ML-r2SCAN+rVV10 gives a bilayer of Sb₂GeTe₄ (remark: this method failed a lab check) a work of separation of 0.327 J/m².
ML-DD-RSH-CAM predicts that the Fe_Ga defect in Zn₂GaO₂N (Cmc2₁) (remark: further charges may be stable) has a transition level above valence band (+1/0) of 0.75 eV.
ML-hybrid DFT (HSE06) gives VZr2S4 (C2/c) a predicted band gap of 0.09 eV.
ML-DFT (r2SCAN) predicts that CaSi(SO4)3 (R3c) has an energy of formation of -1.89 eV/atom.
ML-r2SCAN+rVV10 with HSE06 band edges gives the Si_B defect in Sc₃BS₆ (R3) (remark: further charges may be stable) a transition level above valence band (+1/0) of 1.83 eV.
ML-r2SCAN+rVV10 predicts that a-Hf₂₅.₅Al₇.₃Zr₅.₈O₃₆.₈N₂₄.₅ (remark: a learned potential made the glass) has a Young's modulus of 162 GPa.
ML-DFT (r2SCAN) predicts that CuH₄As₂O₆ (P2₁/c) has a bulk modulus of 25.6 GPa.
ML-DFT (r2SCAN) gives Ti₄CoNiP₂ (Pm) a bulk modulus of 177 GPa.
ML-r2SCAN+rVV10 gives C18H30Ag6Sb4O18S2 (P-1) a mean electron mass of 2.65 m_e.
ML-r2SCAN+U gives Sr3MnFe6O14 (Pccn) (at 300 K) an isotopically pure lattice thermal conductivity of 3.8 W/(m K).
ML-r2SCAN+rVV10 with HSE06 band edges gives the Zn(0001)/fluorite-structured BaF₂(111) interface an electron barrier of 3.26 eV.
ML-DFT (r2SCAN) predicts that Ce₃NiGe₂ (Pnma) has a shear modulus of 31.1 GPa.
ML-DFT (r2SCAN) predicts that the (112) surface of Li2CoHfO4 (I-4m2) has an ionization energy of 4.12 eV.
ML-DFT (r2SCAN) gives an isolated Rh solute atom in fcc Ga a heat of solution from its element of -1.31 eV.
ML-hybrid DFT (HSE06) predicts that the (100) face of ZnB₂O₄ (Fd3̄m) (from the bulk band edges) has an ionization energy of 8.32 eV.
ML-DFT (r2SCAN) gives the (101̄2) face of ordered K₀.₅Li₀.₅O (P6₃/mmc) a surface energy of 0.44 J/m2.
ML-hybrid DFT (HSE06) gives the Ga_Mg defect in MgGaAsSe (R3m) (remark: further charges may be stable) a transition level above valence band (+1/0) of 1.71 eV.
ML-DFT (r2SCAN) predicts that CsKNaLi₆BP₁₁ (P4/nmm) has a shear modulus of 16.0 GPa.
ML-r2SCAN+rVV10 with HSE06 band edges predicts that the Bi_S defect in Bi₂S₃ (P1̄) (at the allowed chemical potentials that minimize its formation energy) (remark: further charges may be stable) has a formation energy with Fermi level in mid gap of 0.68 eV.
ML-DFT (r2SCAN) gives amorphous La64Si14B10Ni12 (remark: a learned potential made the glass) a density of 6.03 g/cm³.
ML-DFT (r2SCAN) gives C₂₀H₂₆Cl₆N₆O₄Pu (P1̄) a hole mass of 12.1 m_e.
ML-DFT (r2SCAN) gives a-Si₃₃.₁Sc₃.₃O₄₉N₁₄.₆ (remark: a learned potential made the glass) a formation energy of -2.46 eV/atom.
ML-r2SCAN+U predicts that CsMgMn₂GeO₇ (P4₁22) has a bulk modulus of 121 GPa.
ML-DFT (r2SCAN) predicts that Mg6Te2WO15 (Cmmm) has a static permittivity of 12.0.
ML-r2SCAN+rVV10 gives a-Hf₁₁.₂Zr₁₁.₂Si₇.₈Y₇.₁O₄₆.₄N₁₆.₃ (remark: a learned potential made the glass) a formation energy of -3.04 eV/atom.
ML-r2SCAN+rVV10 predicts that TlAuSc₂O₄ (P2/m) has a bulk modulus of 127 GPa.
ML-DFT (r2SCAN) gives the (610) face of AlN (Pbca) a surface energy of 2.38 J/m2.
an ML model of a dielectric-dependent hybrid+SOC gives the Ba₀.₅Ca₀.₅Zr₀.₅Hf₀.₅O₃–Pb₀.₅Sr₀.₅SnO₃ heterointerface, (001) orientation, at the in-plane lattice constant of BaSn₀.₂₅Ti₀.₇₅O₃ (remark: this method failed a lab check) a hole barrier from the first layer into the second of -0.95 eV.
ML-DFT (r2SCAN) predicts that Sc₅PS₄ (I4/m) has a phonon-limited resistivity at 300 K of 25.3 μΩ cm.
ML-hybrid DFT (HSE06) gives ZnGa₂TeS₆ (C2/c) a predicted band gap of 2.08 eV.
ML-r2SCAN with HSE06's shift predicts that amorphous Ba40Hf40Fe20 oxide (remark: a learned potential made the glass; this method failed a lab check) has a predicted Tauc gap of 4.64 eV.
ML-DFT (r2SCAN) predicts that the (001) face of Nd₄Re₂O₁₁ (P4₂/n) (remark: 4f levels left out) has an ionization energy of 3.97 eV.